We used a machine-learned model to estimate what the named method would give for every value below; these are not calculations or measurements. Some random noise has been added.

ML-estimated DFT-HSE06 puts the binding energy E_b (energy released on pairing) for neutral defects for the La–N complex (La_Si–N_i) in 4H-SiC (P63mc) at 1.5 eV.
Estimated work of adhesion (energy per area to part the interface into relaxed surfaces, leaving the impurity where the energy is lower) for Pb(001)/Ti$_{2}$N(111) (anti-rutile type) with S at 12.5 atoms per nm² between film and substrate (remark: not checked against measurements) (ML-estimated DFT-r2SCAN): about 0.3 J m⁻².
For a system consisting of Be on a host lattice site at the interface between TaGe$_{2}$ and Si(100) (remark: an idealized interface), the ML-estimated DFT-r2SCAN segregation energy (negative when the best interface site is more stable than a site inside the semiconductor) is -1.57 eV.
For the complex binding energy (energy cost of separating the pair) for neutral defects for Pt incorporated on the Al sublattice next to vanadium at an interstitial site in theta-aluminium oxide, the ML-estimated DFT-HSE06 value is 4.23 eV.
Within the ML-estimated DFT-r2SCAN approximation, the impurity-modified work of separation for NaF(110) (rock salt type) coated with Al(001), with O at 0.45 monolayer coverage at the boundary (remark: not checked against measurements) takes the value 0.85 J m⁻².
For the segregation energy (negative when the best interface site is more stable than a site inside the semiconductor) for Al at a site normally held by Ge sitting between the MoNi$_{4}$ (relaxed from COD 1523776) film and the Ge(100) surface (remark: an idealized interface), the ML-estimated DFT-r2SCAN value is about -1.3 eV.
[ML-estimated DFT-r2SCAN] The relaxed film-substrate work of separation for CaO(001) (rock salt type) coated with TiAl(101), with Al at 8.8 atoms per nm² at the boundary (remark: not checked against measurements) is about 0.81 J m⁻².
Based on ML-estimated DFT-HSE06, the pair binding energy (> 0 is attractive) for neutral pair from neutral constituents for Ni on Si's site next to interstitial W in zinc-blende SiGe (F-43m, an ordered alloy) is estimated at 2.35 eV.
System: one Co atom in an interstitial position at an interface site in the Zr$_{3}$Si$_{2}$/Ge(110) stack (remark: an idealized interface); functional: ML-estimated DFT-r2SCAN; interface segregation energy (referenced to the dopant inside the semiconductor, negative if the best interface site attracts it): -2.34 eV.
For a Fe–Co defect pair (Fe(i)–Co(i)) in beta-Ga2O3 (C2/m, monoclinic), the ML-estimated DFT-HSE06 binding energy (positive if they attract) (between neutral defects) is 0.8 eV.
The ML-estimated DFT-HSE06 prediction for the Eb for neutral pair from neutral constituents (positive means attraction) of the La_Ga-V_Ga complex in CuAu-I ordered In₀.₅Ga₀.₅As (ordered alloy) is 0.7 eV.
We consider an interstitial Hf atom at an interface site in the Re/SiGe(100) stack (remark: an idealized interface), for which the ML-estimated DFT-r2SCAN best-site segregation energy (interface minus semiconductor interior) is about -4.13 eV.
If you need the binding energy (positive if they attract) (between neutral defects) for the Ru-Zr pair (Ru(i)–Zr(i)) in baddeleyite (zirconia), ML-estimated DFT-HSE06 gives -0.1 eV.
The pair binding energy (neutral pair from neutral constituents, positive = bound) that ML-estimated DFT-HSE06 assigns to a pair made of a C interstitial defect and a Hf substitutional in silicon-I is 2.13 eV.
The ML-estimated DFT-HSE06 number for the binding energy (positive if they attract) (between neutral defects) of Au on Mo's site next to H on S's site in 2H-MoS2 (P63/mmc) is about 1.3 eV.
